Approximate values: calculated results with some random noise added.

Approximate HSE06 hybrid DFT puts the E_b for neutral defects (positive means attraction) for Al on Si's site next to Al on Si's site in Si2N2O (Cmc21) at about -0.06 eV.
The short answer is that the approximate HSE06 hybrid DFT E_b for neutral defects (positive means attraction) for the Hf_Ge-P_Ge complex in α-quartz GeO2 is 0.6 eV.
The approximate HSE06 hybrid DFT E_b for neutral defects (positive means attraction) for B on Mg's site next to a vacancy of O in MgO (Fm-3m) (remark: B_Mg–v_O can rearrange into a lower defect) is 0.7 eV.
As for F on O's site next to a vacancy of Zr in monoclinic ZrO2 (P21/c) (remark: the host may rearrange around F_O–v_Zr(0); F_O–v_Zr can rearrange into a lower defect; the host may rearrange around v_Zr(0); v_Zr can rearrange into a lower defect), the E_b for neutral defects (positive means attraction) with approximate HSE06 hybrid DFT comes out at about 4.61 eV.
Checked the approximate HSE06 hybrid DFT E_b for neutral defects (positive means attraction) for the F_O-Y_Ge complex in alpha-quartz GeO2 (P3121) (remark: Y_Ge can rearrange into a lower defect) and got about 4.6 eV.
The entry for the In_Si-Va_Si complex in diamond cubic Si (Fd-3m) records the approximate HSE06 hybrid DFT E_b for neutral defects (positive means attraction) as 2.14 eV.
Question: For the B_Si-Va_Si complex in 3C-SiC (remark: B_Si–v_Si(0) can rearrange into a lower defect; B_Si–v_Si can rearrange into a lower defect; v_Si can rearrange into a lower defect), what is the E_b for neutral defects (positive means attraction) in approximate HSE06 hybrid DFT? Answer: 1.30 eV.
In the case of the Si_Al-Y_Al complex in α-Al2O3, the E_b for neutral defects (positive means attraction) from approximate HSE06 hybrid DFT is 0.7 eV.
Approximate HSE06 hybrid DFT | the F_O-H_i complex in bixbyite Y2O3 | E_b for neutral defects (positive means attraction) | 4.04 eV
Property: E_b for neutral defects (positive means attraction); system: interstitial H next to interstitial H in HfSiO4 (I41/amd); approximate HSE06 hybrid DFT value: 3.89 eV.
The entry for the Mn_Ga-Va_Ga complex in hexagonal GaN records the approximate HSE06 hybrid DFT E_b for neutral defects (positive means attraction) as about 1.27 eV.
Next is the As_Ge-Sb_Ge complex in argutite (GeO2), where approximate HSE06 hybrid DFT puts the E_b for neutral defects (positive means attraction) at 1.2 eV.
